Surrogate-model predictions

compound; method; remark; ideal work of separation [J/m^2]
rhombohedral Al6Ge5(10-11)/CaFe2O4-type SrY2O4(100) stack; ML-predicted r²SCAN+rVV10; -; 1.43
cubic Ti2C(100)/cubic InAs(100) stack; ML-predicted r²SCAN+rVV10; this method failed a lab check: work of separation; 2.78
D03 LaMg3(100)/rhombohedral Bi(01-12) stack; ML-predicted r²SCAN+rVV10; -; 1.69
R-3m RbTmO2(0001) on Pnma SrY2O4(100); ML-predicted r²SCAN+rVV10; -; 1